Rough figures, taken from calculations and perturbed at random

hafnon, HfSiO4, nitrogen in place of one oxygen atom next to titanium in place of one hafnium atom; approximate HSE06; thermodynamic -1/-2 level above the valence band: 4.45 eV
β-Ga2O3, complex of the S-on-O substitution and one Si atom in place of a host Ga atom at nearest-neighbour separation; approximate HSE06; transition level above valence band (+3/+1): 0.72 eV
4H-SiC, complex of a C atom occupying a Si site and an O_i interstitial; approximate HSE06 (remark: C_Si–O_i(+3) can rearrange into a lower defect; the host may rearrange around C_Si–O_i(+3); C_Si–O_i(+1) can rearrange into a lower defect; C_Si–O_i can rearrange into a lower defect); thermodynamic charge transition level (+3/+1) from the valence band: -0.19 eV
germanium, extra, interstitial O atom beside the Ge vacancy; approximate HSE06; 0/-1 ionization level above the VBM: 0.25 eV
h-BN [P63/mmc], C on N's site next to O on N's site; approximate HSE06 (remark: at or just beyond a band edge in HSE06); 0/-1 level, VBM-referenced: 5.71 eV
alpha-Al2O3, Ca on Al's site next to N on O's site; approximate HSE06; transition level above valence band (0/-1): 2.28 eV
monoclinic HfO2, Y-on-Hf substitution adjacent to the Ba-on-Hf substitution; approximate HSE06 (remark: Ba_Hf–Y_Hf(-1) has rearranged away from the named sites; the host may rearrange around Ba_Hf–Y_Hf(-1)); -1/-3 ionization level above the VBM: 1.52 eV
α-quartz SiO2, Mg on Si's site next to interstitial Cu; approximate HSE06 (remark: Mg_Si–Cu_i(+1) can rearrange into a lower defect; Mg_Si–Cu_i can rearrange into a lower defect); transition level above valence band (+2/+1): -0.29 eV
wurtzite AlN, S in place of one N atom; approximate HSE06 (remark: at or just beyond a band edge in HSE06); ε(0/-1) − E_V: 5.55 eV
fluorite CaF2, nearest-neighbour configuration of La substituting for Ca and the F_i defect; approximate HSE06; ε(+1/0) − E_V: 1.21 eV
HfZrO4 [Pc], nearest-neighbour pair of a vacant O site and a vacancy left by a missing O atom, an ordered alloy; approximate HSE06; energy of the +2/+1 transition above the valence band top: 4.01 eV
cubic Y2O3, first-neighbour pair formed by Hf occupying one Y site and Ge at a site normally held by Y; approximate HSE06; transition level above valence band (+2/0): 3.83 eV
monoclinic ZrO2, substitutional La on the Zr sublattice next to N in place of one O atom; approximate HSE06 (remark: the host may rearrange around La_Zr–N_O(+6); La_Zr–N_O(+6) may not be converged; the host may rearrange around La_Zr–N_O(+5); La_Zr–N_O(+5) may not be converged); ε(+6/+5) referenced to the valence band edge: -0.12 eV
zinc-blende GaAs, Si atom occupying an As site paired with Zn substituting for Ga; approximate HSE06; (-1/-2) level measured from the valence band maximum: 0.51 eV
diamond cubic Si, nearest-neighbour pair of the Sn-on-Si substitution and a single C interstitial; approximate HSE06; position of the +1/0 level above the VBM: 0.77 eV